These calculated values have been blurred a little, so none is exact

At the approximate HSE06 level, an aluminum atom occupying a zirconium site paired with gallium substituting for hafnium in HfZrO4 (space group Pc) (an ordered alloy) shows a binding energy (positive if they attract) (Al_Zr(-1) + Ga_Hf(-1) → Al_Zr–Ga_Hf(-2)) of 0.33 eV.